Properties predicted by machine learning for known or invented materials (not calculations).

* Lu4TiGe2O12 (#12), temperature: 300: ML-r²SCAN mean lattice thermal conductivity with one isotope of each element at 300 K by the Boltzmann equation in r2SCAN 9.7 W/(m K)
* Ac2OSe2 (#166), temperature: 300: ML-r²SCAN+rVV10 mean lattice thermal conductivity with one isotope of each element at 300 K by the Boltzmann equation in r2SCAN 3.9 W/(m K)